Surrogate-model predictions for materials that may not exist (not calculations)

Calculations on P63/mmc Zn(0001) on P63/mmc MoTe2(0001) with ML-r²SCAN+rVV10 with HSE06 band edges (remark: this method failed a lab check) yield a Schottky barrier to the conduction band of 0.3 eV.
With ML-r²SCAN+rVV10 with HSE06 band edges, we obtain for I4/mmm VNi3(112) on Fm-3m CaS(100) (remark: this method failed a lab check) a Schottky barrier to the conduction band of 0.6 eV.
Calculations on P4/nmm BiOF(001) contacted by P63/mmc Zr(0001) with ML-r²SCAN+rVV10 with HSE06 band edges (remark: this method failed a lab check) yield a Schottky barrier to the conduction band of 1.0 eV.
Calculations on P-4m2 Ga2AsP(100) [zincblende (110)] contacted by Fm-3m Th(100) with ML-r²SCAN+rVV10 with HSE06 band edges (remark: this method failed a lab check) yield a Schottky barrier to the conduction band of 1.0 eV.
With ML-r²SCAN+rVV10 with HSE06 band edges, we obtain for Pnma YAlO3(110) contacted by Pnma Ni3B(001) (remark: this method failed a lab check) a Schottky barrier to the conduction band of 3.4 eV.
Calculations on P63/mmc BN(0001) contacted by Pm-3m ScPt(110) with ML-r²SCAN+rVV10 with HSE06 band edges (remark: this method failed a lab check) yield a Schottky barrier to the conduction band of 1.8 eV.
Calculations on Pnma CaZrO3(100) contacted by Fm-3m Al(110), fit 2 with ML-r²SCAN+rVV10 with HSE06 band edges (remark: this method failed a lab check) yield a Schottky barrier to the conduction band of 1.2 eV.
Calculations on P63/mmc Mg(10-11) on P-3m1 CaI2(0001) with ML-r²SCAN+rVV10 with HSE06 band edges (remark: this method failed a lab check) yield a Schottky barrier to the conduction band of 0.9 eV.
With ML-r²SCAN+rVV10 with HSE06 band edges, we obtain for I-42d CuAlSe2(110) contacted by Pm-3m NiAl(110) (remark: this method failed a lab check) a Schottky barrier to the conduction band of 0.9 eV.
Calculations on F-43m YNiBi(110) contacted by P-62m TaN(10-11) with ML-r²SCAN+rVV10 with HSE06 band edges (remark: this method failed a lab check) yield a Schottky barrier to the conduction band of 0.1 eV.
With ML-r²SCAN+rVV10 with HSE06 band edges, we obtain for P63/mmc MoSe2(0001) contacted by P-3m1 Sc2C(0001) (remark: this method failed a lab check) a Schottky barrier to the conduction band of 0.6 eV.
Calculations on Fm-3m InTe(100) on F-43m CuI(110) with ML-r²SCAN+rVV10 with HSE06 band edges (remark: this method failed a lab check) yield a Schottky barrier to the conduction band of 1.8 eV.